A fitted model's guesses (not calculations):

## SmPt3Si [Ima2]
ML-r2SCAN results
enthalpy of formation: -1.13 eV/atom

## Sr3CrN3 [P6_3/m]
ML-r2SCAN results
enthalpy of formation: -0.99 eV/atom

## MgCd [Pmma]
ML-r2SCAN results
electrical resistivity at 300 K: 6.3 μΩ·cm

## amorphous Ge48S26Se26
ML-r2SCAN+rVV10 results
remark: a learned potential made the glass
formation energy per atom: -0.15 eV/atom

## amorphous Ge9Sb61Te30
ML-r2SCAN+rVV10 results
remark: a learned potential made the glass
density: 6.00 g/cm3

## Zr2La2Pd [C2/c]
ML-r2SCAN results
Drude plasma frequency: 2.29 eV

## GaN(0001)/PtSn4 interface
ML-r2SCAN results
specific interface energy γi: 1.34 J/m2

## double perovskite Ba2LaIrO6 [R-3]
ML-r2SCAN results
predicted band-gap energy: 0.00 eV

## ZrSi2O6 [C2/c], vanadium substitutional on Zr
ML-HSE06 results
remark: further charges may be stable
charge-state transition level (+1/0) referenced to the VBM: 1.71 eV

## CrRh4Zn3 [Pmmm]
ML-r2SCAN results
shear modulus G: 80 GPa

## La12Te2SeN6O6 [C2/m]
ML-r2SCAN+rVV10 results
average electron effective mass: 1.00 m_e

## amorphous Mg39Si27Ta20Ti14 oxide
ML-r2SCAN results
remark: a learned potential made the glass
formation energy per atom: -2.97 eV/atom